Rb2Sr2TaVSe8 (space group Pmm2)
functional: ML-r2SCAN+rVV10
bulk modulus K: 23.0 GPa

Sr4Y3ScAg4Te12 (space group Fdd2)
functional: ML-r²SCAN
bulk modulus K: 40.1 GPa

Sr5Fe2Mg5 (space group C2/m)
functional: ML-r²SCAN
bulk modulus K: 23.3 GPa

BaMoN3 (space group C2/m)
functional: ML-r²SCAN
bulk modulus K: 93 GPa

Hf3Zr3N (space group Fd-3m)
functional: ML-r²SCAN
bulk modulus K: 122 GPa

Sr3Ge (space group Pnma)
functional: ML-r²SCAN
bulk modulus K: 20.6 GPa

La2CoTi3O10 (space group P2_1)
functional: ML-r2SCAN+U
bulk modulus K: 164 GPa

CaZr5TiNbCo7Sb8 (space group R3m)
functional: ML-r²SCAN
bulk modulus K: 122 GPa

Ta3Mg8Si (space group R3m)
functional: ML-r²SCAN
bulk modulus K: 76 GPa

Li8Sn3GePd4 (space group P-6)
functional: ML-r2SCAN+rVV10
bulk modulus K: 69 GPa

Be2CON2 (space group R-3m)
functional: ML-r2SCAN+rVV10
bulk modulus K: 183 GPa

Y(SH)2Br (space group P2_1/m)
functional: ML-r2SCAN+rVV10
bulk modulus K: 25.3 GPa

PtHf2Sn2 (space group R-3m)
functional: ML-r²SCAN
bulk modulus K: 110 GPa

Zn2ZrTe3 (space group P-3m1)
functional: ML-PBEsol
bulk modulus K: 46.8 GPa

Cu3CrSe4 (space group P-43m)
functional: ML-r²SCAN
bulk modulus K: 33.3 GPa

Ca3Y2Bi4Sb3 (space group P2_1/c)
functional: ML-r2SCAN+rVV10
bulk modulus K: 48.1 GPa

Ta2NbZrC2S2 (space group R-3m)
functional: ML-r²SCAN
bulk modulus K: 172 GPa

W2PdAs (space group P2_1/m)
functional: ML-r²SCAN
bulk modulus K: 218 GPa

Y3InTe2 (space group Immm)
functional: ML-r2SCAN+rVV10
bulk modulus K: 61 GPa

DySnNbO6 (space group P213)
functional: ML-r²SCAN
bulk modulus K: 158 GPa

tungsten tetraboride (space group I4/m)
functional: ML-r²SCAN
bulk modulus K: 293 GPa

TaCa5HgBi (space group Cmcm)
functional: ML-r²SCAN
bulk modulus K: 33.9 GPa

CrCoNiIr (space group I4cm)
functional: ML-r²SCAN
bulk modulus K: 197 GPa

Sm4Mg7Fe6 (space group C2/m)
functional: ML-r²SCAN
bulk modulus K: 52 GPa

Ag2Au3O10 (space group P4/nmm)
functional: ML-r2SCAN+U
bulk modulus K: 106 GPa

Ga2Mo4Pd15 (space group I4/m)
functional: ML-r²SCAN
bulk modulus K: 206 GPa

Y4PtAu3 (space group Pmm2)
functional: ML-r²SCAN
bulk modulus K: 93 GPa

KCoGa6 (space group P4/mmm)
functional: ML-r2SCAN+rVV10
bulk modulus K: 63 GPa

Mn3Tl4Sn2PtS14 (space group P4/mmm)
functional: ML-r2SCAN+rVV10
bulk modulus K: 42.2 GPa

Zn2GaSbN4 (space group Pmn2_1)
functional: ML-r2SCAN+rVV10
bulk modulus K: 168 GPa

Er5Mg24 (space group I-43m)
functional: ML-r²SCAN
bulk modulus K: 41.5 GPa

CaHfNi4As3 (space group C2/m)
functional: ML-PBEsol
bulk modulus K: 136 GPa